Output of a DFT surrogate for possibly hypothetical materials (not simulated directly)

Compound & Symmetry & Case & Theory & Remark & Result \\
\hline
orthorhombic Bi15Pt5Sc4Sr6 & Pnnm & - & ML-GGA-PBEsol & - & ρ(300 K) 70 μΩ-cm \\
monoclinic Bi4Cu3Hf2Se12 & C2/c & - & ML-HSE & - & estimated bandgap 0.00 eV \\
I in Ir at 550 K & - & - & ML-r²SCAN & - & grain boundary segregation free energy -1.81 eV \\
Ir(111)/B-ended NbB2(0001) interface & - & - & ML-r2SCAN+rVV10 & this method failed a lab check & separation work 4.31 J m-2 \\
Cs2SrI2Cl2 & I4/mmm & (001) surface & ML-r²SCAN & - & ionisation energy 6.14 eV \\
rhombohedral O8Se8SnZr7 & R3 & - & ML-r²SCAN & - & effective mass (holes) 1.31 m₀ \\
monoclinic Mn3Se4Tl2 (101) surface & C2/c & - & ML-r2SCAN+rVV10 & - & surface energy 0.41 J m-2 \\
triclinic CuMn2O8P2 & P-1 & - & ML-r2SCAN+U+rVV10 & without LO-TO splitting & top zone-centre optical mode 1105 1/cm \\
TiSi(001) [Pnma] on Ca3SnO(100) [Pm-3m] & - & - & ML-r2SCAN+rVV10 with HSE06 band edges & this method failed a lab check & n-type Schottky barrier height 0.68 eV \\
non-crystalline magnesium boron oxide (Mg0.6B0.4O1.2) & - & - & ML-r2SCAN+rVV10 & a learned potential made the glass & E 98 GPa \\
La2Pt6SiB & I4mm & - & ML-r²SCAN & - & E_form -1.05 eV atom⁻¹ \\
orthorhombic CdCu2GeS2Se2 & Fmm2 & point defect Mg(Cu) & ML-HSE & further charges may be stable & (1+/0) charge transition level above the VBM 1.22 eV \\
SrBa3Ge2 & Pmc21 & - & ML-r²SCAN & without LO-TO splitting & top zone-centre optical mode 144 1/cm \\
cubic BiBr6Cs2Li & Fm-3m & - & ML-HSE & - & estimated bandgap 3.73 eV \\
orthorhombic AcAl2O8Sr3 & Amm2 & - & ML-r2SCAN+U & - & unscreened plasma frequency 1.38 eV \\
Sc7Mn2Co6B2Ru & P4/mmm & - & ML-r2SCAN, quasi-harmonic to first order & - & mean linear thermal expansion coefficient at 300 K from r2SCAN 10.1 ppm/K \\